| formula | symmetry | functional | shear modulus [GPa] |
|---|---|---|---|
| Ti8Ni2Mo2CN | F-43m | ML-DFT-PBEsol | 90 |
| Tc3Cu24VTi3F2 | P21/m | ML-r2SCAN+U+rVV10 | 61 |
| Nb2Hf5Sc | I4/mmm | ML-DFT-r2SCAN | 40.1 |
| CeZrCo2Ge2C | P31m | ML-DFT-r2SCAN | 74 |
| FeNd2N3 | Immm | ML-DFT-PBEsol | 101 |
| HfS4Zn | Cmmm | ML-DFT-r2SCAN | 29.1 |
| IrTe2 | P-3m1 | ML-r2SCAN+rVV10 | 25.0 |
| Ir3PdCo4 | C2/m | ML-DFT-r2SCAN | 114 |